Calculated results with some random noise added

CuAu-I ordered InGaAs2 (P-4m2), complex of a Zn atom occupying a Ga site and a vacant As site, an ordered alloy by approximate HSE06 → binding energy associated with Zn_Ga(-1) + v_As(+1) → Zn_Ga–v_As(0) 0.4 eV
polar orthorhombic HfO2, missing O atom beside a C atom occupying an O site by approximate HSE06 → pair binding energy at total charge -4 -0.05 eV
hafnon, HfSiO4, lanthanum substituting for hafnium beside an aluminum atom occupying a silicon site by approximate HSE06 (remark: Al_Si–La_Hf can rearrange into a lower defect) → fixed-charge binding energy for Al_Si(-1) + La_Hf(-1) → Al_Si–La_Hf(-2) -0.58 eV
α-quartz SiO2, Al-on-Si substitution with As at a site normally held by Si as its nearest neighbour by approximate HSE06 → stabilization energy of the pair in Al_Si(-1) + As_Si(+1) → Al_Si–As_Si(0) 1.49 eV
wurtzite GaN, C_Ga-Cd_Ga pair by approximate HSE06 → energy of the +1/0 transition above the valence band top 0.88 eV
3C-SiC, one P atom in place of a host Si atom paired with a single N atom replacing C at nearest-neighbour distance by approximate HSE06 → binding energy of the complex formed via N_C(+1) + P_Si(+1) + 2 e⁻ → N_C–P_Si(0) -0.95 eV
h-BN (P63/mmc), nearest-neighbor pair of Be on the B site and substitutional B on the N sublattice by approximate HSE06 (remark: B_N–Be_B(+1) may not be converged; B_N(+1) may not be converged) → fixed-charge binding energy (q = +1) 3.46 eV
α-Al2O3, substitutional C on the O site and substitutional Y on the Al site on neighbouring sites by approximate HSE06 (remark: C_O–Y_Al(+4) may not be converged; the host may rearrange around C_O–Y_Al(+4); C_O(+4) may not be converged) → complex binding energy, C_O(+4) + Y_Al(0) → C_O–Y_Al(+4) 1.28 eV
tungstenite (WS2) (P63/mmc), N in place of one S atom by approximate HSE06 → ε(0/-1) referenced to the valence band edge 0.03 eV
zinc-blende GaAs, As-site Se with an adjacent As vacancy in the -2 charge state by approximate HSE06 → rate-limiting migration barrier (in all three dimensions) 3.06 eV
wurtzite AlN, Ge on Al's site next to Hf on Al's site by approximate HSE06 → 0/-1 ionization level above the VBM 4.58 eV
monoclinic ZrO2 (P21/c), Ga on Zr's site next to Ti on Zr's site by approximate HSE06 → ε(0/-1) − E_V 0.58 eV